magnesium niobate (100) (Pbcn) on Nb4AlC3(0001) (P6_3/mmc) / ML-r2SCAN+rVV10 (remark: this method failed a lab check) / work of separation 2.17 J/m²
a-(Al2O3)0.363(SiO2)0.519(La2O3)0.119 / an ML model of a learned potential / density 3.29 g/cm³